Approximate values from a learned model for known or invented materials (not simulated directly)

Task: estimate the ML model of a learned potential result for amorphous As62Al27Ti11 oxynitride with 14% N.
Answer: mass density 3.66 g/cm3

Q: What does ML-r²SCAN with HSE06 band edges give for Ag on O's site in MgSO4 in Cmcm (in the growth that favours it most) (remark: further charges may be stable)?
A: The formation energy ΔEf with the Fermi level at the center of the bandgap is 3.59 eV.